Machine-learning estimates

When a neutral missing Pd atom in orthorhombic Pd6Ag5Bi (Immm) (Pd-rich chemical potentials) is calculated with ML-DFT (r2SCAN), the defect formation energy is 0.82 eV.
When monoclinic Ba6Ni2Sn2Se13 (Cm) is calculated with ML-DFT (r2SCAN), the estimated band gap is 0.48 eV.
We ran ML-r²SCAN+U on NaSnRhO4 (P4/nmm) and found that its estimated band gap is 1.41 eV.
We ran ML-r²SCAN+rVV10 with HSE06 band edges on Pm-3m KMgH3(110) on R-3m Bi2Se3(0001) and found that its valence offset (film less substrate) is -0.45 eV.
We ran ML-r²SCAN+U on tetragonal Ba2CoSbO6 (I4/mmm) and found that its hole mass is 1.84 m_e.
We ran ML-r²SCAN+U on monoclinic BaBi3Mn8O20 (Pm) and found that its mean electron mass is 4.1 m_e.
We ran ML-hybrid DFT (HSE06) on a (10-1)-oriented surface of monoclinic CaAg2SnSe2S2 (C2) (from the bulk band edges) and found that its ionization energy is 5.71 eV.
When Sr4Eu4Se3S3 (P-43m) is calculated with ML-r²SCAN+rVV10, the shear modulus is 28.3 GPa.
We ran ML-r²SCAN+rVV10 with HSE06 band edges on the P-3m1 Mg3Sb2(0001)/Fd-3m ZnGa2O4(110) interface, coincidence cell 2 and found that its valence offset (film less substrate) is 3.86 eV.
We ran ML-r²SCAN+rVV10 on triclinic MgIn2TeS3 (P1) and found that its mean electron mass is 0.250 m_e.
We ran ML-DFT (r2SCAN) on a-Al2O3 with a crystalline Ta3HfC4 overlayer (remark: a learned potential made the glass) and found that its unrelaxed work of separation is 1.44 J/m².
We ran ML-DFT (r2SCAN) on amorphous Si85Ta15 (remark: a learned potential made the glass) and found that its formation energy is 0.23 eV/atom.
We ran ML-DFT (r2SCAN) on tetragonal arsenic(II) sulfide (I-42m) and found that its electronic permittivity by r2SCAN is 5.57.
We ran ML-DFT (r2SCAN) on monoclinic calcium scandate (P2_1/c) and found that its estimated band gap is 4.20 eV.
We ran ML-r²SCAN+rVV10 with HSE06 band edges on the Pd(110)–ML α-In2Se3 (tetrahedral In down) interface (remark: this method failed a lab check) and found that its electron barrier is 0.51 eV.
We ran ML-DFT (r2SCAN) on the YSn3/CdTe(001) metal-semiconductor junction and found that its interface energy is -0.24 J/m².
When melt-quenched amorphous Sc17Al15.1Si6.6O61.3 is calculated with ML-hybrid DFT (HSE06) (remark: a learned potential made the glass), the estimated gap with tail states is 5.40 eV.
When rhombohedral Cs4Hg2IBr7 (R-3) (temperature: 300 K) is calculated with ML-r²SCAN+rVV10, the isotopically pure lattice thermal conductivity is 0.240 W/(m K).
We ran ML-r²SCAN+rVV10 on tetragonal BaSbTe (P4/nmm) and found that its shear modulus is 16.2 GPa.
When melt-quenched amorphous Ca20.3Al18.6Si4.3O56.8 is calculated with ML-r²SCAN+rVV10 (remark: a learned potential made the glass), the density is 2.92 g/cm³.
When orthorhombic Tm2Hg (Pnma) is calculated with ML-r²SCAN+rVV10 (remark: 4f levels left out), the estimated band gap is 0.00 eV.
We ran ML-r²SCAN+rVV10 on monoclinic La3SnTe2 (C2/c) and found that its estimated band gap is 0.00 eV.
We ran ML-HSE06+SOC on GaSb/InAs0.125P0.875 on GaSb(110) (remark: this method failed a lab check) and found that its electron barrier from the first layer into the second is -0.70 eV.
We ran ML-r²SCAN+rVV10 with HSE06 band edges on P4_2/nmc ZrO2(001) with a Fd-3m LiGa(110) overlayer (remark: this method failed a lab check) and found that its electron barrier is 1.01 eV.
When the TaN(110)–ML InSe interface is calculated with ML-r²SCAN+rVV10 with HSE06 band edges (remark: this method failed a lab check), the electron barrier is 0.99 eV.
We ran ML-r²SCAN on a learned potential's paths on O vacancy diffusion in tetragonal Ba3Al2O6 (I4/mmm) (ion charge: -2, path: the easiest) and found that its migration barrier is 0.76 eV.
When the junction between GaAs0.625Sb0.375 and In0.375Al0.625As grown on In0.375Al0.625As(001) is calculated with ML-HSE06+SOC (remark: this method failed a lab check), the electron barrier from the first layer into the second is 0.28 eV.
When a (21-30)-oriented surface of hexagonal Ca2Cu7Al3 (P-6m2) is calculated with ML-DFT (r2SCAN), the surface energy is 1.26 J/m2.
When melt-quenched amorphous germanium-arsenic-selenium-sulfur (7 at.% Ge, 21 at.% As, 65 at.% Se and 7 at.% S) is calculated with ML-hybrid DFT (HSE06) (remark: a learned potential made the glass), the estimated gap without tail states is 2.34 eV.
When Si0.25Ge0.625Sn0.125/Si0.75Ge0.25 on Si0.75Ge0.25(001) is calculated with ML-HSE06+SOC (remark: this method failed a lab check), the hole barrier from the first layer into the second is 0.81 eV.
We ran ML-r²SCAN+rVV10 with HSE06 band edges on the LiCl(110)/Ir(111) interface and found that its electron barrier is 4.38 eV.
When amorphous Ge14Se63Te23 is calculated with ML-hybrid DFT (HSE06) (remark: a learned potential made the glass), the estimated gap without tail states is 1.86 eV.